# Approximate values from a learned model for possibly hypothetical materials

When Ti4Ta3(001) [P2_1/m, monoclinic] is calculated with ML-DFT-r2SCAN, the surface energy is 2.03 J/m².

When ScPb [P6_3/mmc, hexagonal] is calculated with ML-r²SCAN+rVV10, the energy of formation is -0.49 eV per atom.

We ran ML-DFT-r2SCAN on a dilute Fe solute in Rh [Fm-3m] and found that its heat of solution from its element is -0.39 eV.

We ran ML-r²SCAN+rVV10 on RbSi2P3(20-1) [C2/c, monoclinic] and found that its ionization potential is 3.81 eV.

When Sb on Te's site in Mg3CdTe4 [P-43m] is calculated with ML-r²SCAN+rVV10 with HSE06 band edges (remark: further charges may be stable), the transition level above valence band (0/-1) is 1.06 eV.

When the (110) surface plane of AlO(NO3) [I-4, tetragonal] is calculated with ML-r²SCAN+rVV10, the surface energy is 0.34 J/m².

When substitutional barium on the potassium site (Ba_K) in K5AuP2 [P6_3/mmc, hexagonal] (under the most favorable growth conditions for the defect) is calculated with ML-r²SCAN+rVV10 with HSE06 band edges (remark: further charges may be stable), the formation energy with Fermi level in mid gap is 0.21 eV.

We ran ML-DFT-r2SCAN on SrPd2Cu3 [P6/mmm, hexagonal] and found that its plasma frequency is 5.13 eV.